| Crystal | Space group | Case | Theory | Result |
|---|---|---|---|---|
| perovskite CaSnO3 | - | (120) surface | ML-r2SCAN | ΔE_H* (r2SCAN) -0.84 eV |
| Ru6Pt2B8Br3 | P-1 | (001) surface | an ML model of the study of adsorption in HSE06+D4 (starting from r2SCAN's structures) | NH3 adsorption energy (HSE06+D4) -1.00 eV |
| Co7 W9 | #221 | (110) surface | ML-RPBE | RPBE adsorption energy of O -1.64 eV |
| Ti2WCu | P4/mmm | (110) surface | ML-RPBE | energy of adsorption of OH (GGA-RPBE) -1.76 eV |
| YMgInGe2 | P3m1 | (11-20) surface | ML-RPBE | energy of adsorption of NH2 (GGA-RPBE) -0.53 eV |
| Ac3 Al1 S6 | #36 | (011) surface | ML-RPBE | RPBE adsorption energy of H 0.96 eV |
| Cu1 Ni1 Pd3 Se4 | #4 | (001) surface | ML-RPBE | energy of adsorption of OH (GGA-RPBE) 0.94 eV |
| Be3 Pt1 Ta2 | #194 | (10-10) surface | ML-RPBE | RPBE adsorption energy of C 0.98 eV |
| Ag2 Au1 Ni2 Pd2 Zn1 | #4 | (101) surface | ML-RPBE | RPBE adsorption energy of S -1.19 eV |
| Al1 Cu4 Y1 | #186 | (11-20) surface | ML-RPBE | RPBE adsorption energy of C 2.55 eV |
| Mg3BeTe4 | P-43m | (100) surface | an ML model of the study of adsorption in HSE06+D4 (starting from r2SCAN's structures) | oxygen adsorption energy E_ads at the HSE06-D4 level 0.40 eV |
| Cu1 Ru1 Sc4 | #123 | (114) surface | ML-r2SCAN | ΔE_NH3* (r2SCAN) -1.16 eV |
| C4 Fe9 Mn3 | #1 | (100) surface | ML-BEEF-vdW, on RPBE's structures | ΔE_ads of H* (DFT, BEEF-vdW) -0.42 eV |
| Bi1 Mn2 Sn1 | #62 | (001) surface | ML-RPBE | RPBE adsorption energy of N -0.32 eV |
| HfTa5N6 | P-62m | (11-20) surface | an ML model of the study of adsorption in HSE06 (starting from r2SCAN's structures) | adsorption energy E_ads of H2O calculated with the HSE06 hybrid functional -1.28 eV |
| V4WMn3 | P4/mmm | (001) surface | ML-r2SCAN | ΔE_H* (r2SCAN) -0.83 eV |
| Ni12 Sn4 Sr3 Y3 | #25 | (111) surface | an ML model of the study of adsorption in HSE06+D4 (starting from r2SCAN's structures) | nitrogen adsorption energy E_ads at the HSE06-D4 level -1.22 eV |
| Ba2Sc3Be5CoSi5 | Pmm2 | (010) surface | an ML model of the study of adsorption in HSE06 (starting from r2SCAN+rVV10's structures) | E_ads(S) from HSE06 -2.44 eV |
| B3 Ir1 Ta1 | #63 | (010) surface | ML-r2SCAN | ΔE_H* (r2SCAN) -0.49 eV |
| Ge8 In6 Pt7 Sr3 | #10 | (10-3) surface | ML-RPBE | energy of adsorption of OOH (GGA-RPBE) 2.62 eV |
| La3Ba7Ge4 | C2/m | (100) surface | an ML model of the study of adsorption in HSE06+D4 (starting from r2SCAN+rVV10's structures) | CO adsorption energy (HSE06+D4) -2.21 eV |
| Hf3 Ni6 Si9 Ti4 V2 | #129 | (100) surface | an ML model of the study of adsorption in HSE06 (starting from r2SCAN's structures) | E_ads(F) from HSE06 -2.31 eV |
| Co3 Pd5 | #123 | (001) surface | an ML model of the study of adsorption in HSE06+D4 (starting from r2SCAN's structures) | HCOO adsorption energy (HSE06+D4) -1.10 eV |
| Ca1 Cu3 Mg2 | #65 | (110) surface | an ML model of the study of adsorption in HSE06+D4 (starting from r2SCAN's structures) | OH adsorption energy (HSE06+D4) -1.89 eV |